Properties predicted by machine learning for possibly hypothetical materials (not calculations).

Compound; Symmetry; Method; Result
ScP3O9; R3m; ML-r2SCAN+U; electronic permittivity 2.5
Rb6Y2Ta3F24; C2; ML-r2SCAN and HSE06; electronic permittivity 2.2
Fr3KTe2O8; P-3m1; ML-HSE06; electronic permittivity 2.6
C9H12BIO5; P-1; ML-r2SCAN; electronic permittivity by r2SCAN 2.8
HgBe3Br8; Cc; ML-r2SCAN; electronic permittivity by r2SCAN 3.2
SrB2Al2O7; R32; ML-HSE06; electronic permittivity 2.4
TlCu15Mo8O32; C2; ML-HSE06; electronic permittivity 4.6
AgAlTeSe; I2_12_12_1; ML-r2SCAN and r2SCAN+rVV10; electronic permittivity 6.9
NaZn4Sb3O12; R3; ML-r2SCAN; electronic permittivity 4.0
Bi2Al4O9; Pbam; ML-PBEsol+U; electronic permittivity 4.3
Yb2TeO6; P321; ML-r2SCAN; electronic permittivity 4.1
SrMg2As2; P-1; ML-r2SCAN and r2SCAN+rVV10; electronic permittivity 7.4
K2LaCl5; Pnma; ML-r2SCAN and r2SCAN+rVV10; electronic permittivity 2.9
Mg3AsN; P4/mbm; ML-HSE06; electronic permittivity 8
gadolinium niobate; P2/c; ML-PBEsol; electronic permittivity 5.2
LaLuTiSnO7; C222; ML-HSE06; electronic permittivity 4.2